Machine-learning estimates, not calculations

When Ni₂Si(001) [Pnma]/HfGe₂(021) [Cmcm] is calculated with ML-predicted r²SCAN+rVV10, the work of separation W_sep is 2.7 J m⁻².

When Co(110) [Fm3̄m]/Zr(101̄1) [P6₃/mmc] is calculated with ML-predicted r²SCAN+rVV10, the work of separation W_sep is 4.5 J m⁻².

We ran ML-predicted r²SCAN+rVV10 on Cu₂ZnSiTe₄(001) [I4̄2m]/RbTmO₂(0001) [R3̄m] and found that its work of separation W_sep is 0.3 J m⁻².

When LiH(100) [Fm3̄m]/La₂O₂Te(103) [I4/mmm] is calculated with ML-predicted r²SCAN+rVV10, the work of separation W_sep is 0.4 J m⁻².